Task: estimate the ML-r²SCAN+rVV10 result for CsCuPb3S7 [P2_12_12_1, orthorhombic].
Answer: energy of the next conduction band above the lowest one 0.1 eV

Q: What does ML-r²SCAN+rVV10 give for AgIn3P2S2 [P-4m2, tetragonal]?
A: The energy of the next conduction band above the lowest one is 1.4 eV.

Q: What does ML-DFT (r2SCAN) give for CaHf(AsO4)2 [C2/m, monoclinic]?
A: The energy of the next conduction band above the lowest one is 1.0 eV.

Task: estimate the ML-DFT (r2SCAN) result for K3RbLi2Sc6Se12 [P2/m].
Answer: energy of the next conduction band above the lowest one 0.0 eV